formula  symmetry  case  method  E$_{m}$ [eV]
Cr2Cd2C  P-3m1  Cd migration by the vacancy mechanism, path: the easiest  ML-r2SCAN on a learned potential's paths  0.42
ordered Cd$_{0.5}$Zn$_{0.5}$Te  P$\bar{4}$m2, No. 115  Zn vacancy migration, ion charge: 2, path: the easiest  ML-HSE06 on a learned potential's paths  1.32
LiMg$_{6}$GaO$_{8}$  Fm$\bar{3}$m, No. 225  Li vacancy migration, ion charge: 3, path: the easiest  ML-r2SCAN on a learned potential's paths  1.44
Zn$_{7}$Ge  Fm$\bar{3}$m, No. 225  Zn$_\text{i}$ migration, path: the easiest  ML-r2SCAN on a learned potential's paths  0.01
Yb$_{2}$MgS$_{4}$  Fd$\bar{3}$m, No. 227  Yb vacancy migration, ion charge: 2, path: the easiest  ML-r2SCAN+rVV10 on a learned potential's paths  1.14
ordered Sr$_{0.5}$Ca$_{0.5}$Pt  P$\bar{6}$m2, No. 187  Pt vacancy migration, path: the easiest  ML-r2SCAN on a learned potential's paths  1.50
KGeTaO$_{5}$  Pnna, No. 52  Ge vacancy migration, ion charge: 2, path: the easiest  ML-r2SCAN on a learned potential's paths  1.81
Sc$_{2}$TlO  Cmcm, No. 63  O vacancy migration, path: the easiest  ML-r2SCAN on a learned potential's paths  2.49
TiSnS  R-3  Sn migration by the vacancy mechanism, path: the easiest  ML-r2SCAN on a learned potential's paths  0.40
Sr2Ga3O  Fmmm  Sr migration by the vacancy mechanism, path: the easiest  ML-r2SCAN on a learned potential's paths  1.30
Ba$_{3}$AlO$_{4}$F  Pnma, No. 62  Ba vacancy migration, ion charge: 1, path: the easiest  ML-HSE06 on a learned potential's paths  1.57
Na$_{2}$Gd$_{2}$B$_{2}$TeO$_{10}$  P2$_{1}$/c, No. 14  Na$_\text{i}$ migration, ion charge: 1, path: the easiest  ML-HSE06 on a learned potential's paths  0.16
La(HF)(BF$_{4}$)$_{2}$F  P2$_{1}$/m, No. 11  H vacancy migration, ion charge: 1, path: the easiest  ML-HSE06 on a learned potential's paths  1.37
CaTi$_{2}$Ga$_{4}$  I4/mmm, No. 139  Ga vacancy migration, path: the easiest  ML-r2SCAN on a learned potential's paths  0.72
LaMg$_{2}$  P6$_{3}$/mmc, No. 194  Mg vacancy migration, path: the easiest  ML-r2SCAN on a learned potential's paths  0.42
ordered Hg$_{0.25}$Zn$_{0.75}$O  P$\bar{4}$3m, No. 215  Zn vacancy migration, ion charge: 2, path: the easiest  ML-HSE06 on a learned potential's paths  1.07
MgIrGa2  P21/c  Mg migration by the vacancy mechanism, path: the easiest  ML-r2SCAN on a learned potential's paths  2.05
Ca$_{2}$MgBr$_{6}$  R3m, No. 160  Br$_\text{i}$ migration, ion charge: -1, path: the easiest  ML-r2SCAN on a learned potential's paths  0.15
CsSb4O6Br  P6/mmm  Br migration by the vacancy mechanism, charge: 1, path: the easiest  ML-HSE06 on a learned potential's paths  0.94
Mg$_{2}$Pt$_{3}$Ge  R$\bar{3}$m, No. 166  Pt vacancy migration, path: the easiest  ML-r2SCAN on a learned potential's paths  1.57
SrPb$_{4}$Se$_{5}$  Immm, No. 71  Sr vacancy migration, ion charge: 2, path: the easiest  ML-r2SCAN+rVV10 on a learned potential's paths  1.59
KGdP4O12  C2/c  Gd migration by the vacancy mechanism, charge: 2, path: the easiest  ML-r2SCAN on a learned potential's paths  3.06
ordered In$_{0.5}$Ga$_{0.5}$As$_{0.5}$P$_{0.5}$  P$\bar{4}$m2, No. 115  In$_\text{i}$ migration, ion charge: 3, path: the easiest  ML-HSE06 on a learned potential's paths  0.76
MgGa$_{2}$SnN$_{4}$  I$\bar{4}$2m, No. 121  Mg vacancy migration, ion charge: 2, path: the easiest  ML-r2SCAN on a learned potential's paths  3.66